Approximate values: calculated results with some random noise added.

Our approximate r2SCAN meta-GGA estimate of the migration barrier in the (0 0 1) plane for Pd migration by the interstitial mechanism in Al2O3 (R-3c, corundum, charge 0) is about 1.38 eV.
With exchange and correlation described by approximate r2SCAN meta-GGA, the migration barrier in all three dimensions for gallium hopping between interstitial positions in rhombohedral lanthanum aluminate (q = +1) is about 0.67 eV.
Property: migration barrier in all three dimensions; system: copper hopping between interstitial positions in bixbyite indium oxide (q = +1); approximate HSE06 hybrid DFT value: 0.73 eV.
Evaluating the migration barrier in the (0 0 1) plane for Br migration by the interstitial mechanism in BN (P63/mmc, hexagonal, charge -1) with approximate HSE06 hybrid DFT gives 0.5 eV.
If you need the migration barrier in all three dimensions for phosphorus hopping between interstitial positions in rhombohedral lanthanum aluminate (q = +5) (remark: r2SCAN's barrier changed by +0.54 eV from the smaller supercell to the larger, so it may not be converged in the cell's size), approximate r2SCAN meta-GGA gives 1.5 eV.
For Pd migration by the interstitial mechanism in CaF2 (Fm-3m, fluorite-type, charge +2, unpaired electrons: 2) (remark: r2SCAN's barrier changed by -0.37 eV from the smaller supercell to the larger, so it may not be converged in the cell's size), approximate r2SCAN meta-GGA gives the migration barrier in all three dimensions as about 3.32 eV.
Going by approximate r2SCAN meta-GGA, the E_mig along [0 0 1] for cobalt hopping between interstitial positions in rutile tin dioxide (q = +3) (remark: At the highest saddle the closed shell isn't the lowest electronic state; If the spin changes on the way, to 2 unpaired electrons, the barrier in r2SCAN could be as low as 1.11 eV; If the spin changes on the way, to 2 unpaired electrons, the barrier in HSE06 could be as low as 0.92 eV; If the spin changes on the way, to 4 unpaired electrons, the barrier in r2SCAN in the smaller cell could be as low as 1.18 eV) should be about 2.61 eV.
Entry for gold hopping between interstitial positions in bulk 2H-molybdenum disulfide (q = +1) (remark: r2SCAN's barrier changed by -0.11 eV from the smaller supercell to the larger, so it may not be converged in the cell's size): approximate HSE06 hybrid DFT migration barrier in the (0 0 1) plane = 0.40 eV.
